Neural-network predictions:

According to ML-HSE, InAlS$_{2}$ in P$\bar{1}$ has a predicted energy gap of 1.11 eV. At the ML-HSE level, B$_{4}$SeTe$_{5}$ in Imma shows a predicted energy gap of 0.83 eV. According to ML-HSE06 with spin-orbit coupling, AlInGa3As5 (aluminum indium gallium arsenide) in No. 61 has a predicted energy gap of 1.19 eV. According to ML-HSE, MgPa$_{2}$Bi$_{2}$Se$_{9}$ in P2/m has a predicted energy gap of 1.65 eV.